{"compound": "Tl/BeTe(110) contact", "method": "ML-r²SCAN", "γ_int [J/m^2]": 0.21}
{"compound": "Pt5Ga3/CdSe(0001) contact", "method": "ML-r²SCAN", "γ_int [J/m^2]": 0.79}
{"compound": "CoGa on AlP(001)", "method": "ML-r²SCAN", "γ_int [J/m^2]": 0.91}
{"compound": "ErS on Si(001)", "method": "ML-r²SCAN", "γ_int [J/m^2]": 0.74}
{"compound": "W2B on Cd2SeTe(001)", "method": "ML-r²SCAN", "γ_int [J/m^2]": 1.98}
{"compound": "Nb3In/Ga2AsSb(001) contact", "method": "ML-r²SCAN", "γ_int [J/m^2]": 0.41}
{"compound": "PtSn2/O-terminated diamond(001) contact", "method": "ML-r²SCAN", "γ_int [J/m^2]": -1.40}
{"compound": "RuGa on diamond(110)", "method": "ML-r²SCAN", "γ_int [J/m^2]": 3.85}
{"compound": "Ni2In3/Si(110) contact", "method": "ML-r²SCAN", "γ_int [J/m^2]": 0.70}
{"compound": "PdAs2/AlGaN2(0001) contact", "method": "ML-r²SCAN", "γ_int [J/m^2]": 1.77}
{"compound": "TaC/GaN(000-1) contact", "method": "ML-r²SCAN", "γ_int [J/m^2]": -0.25}
{"compound": "NbGe2/AlGaSb2(001) contact", "method": "ML-r²SCAN", "γ_int [J/m^2]": 1.16}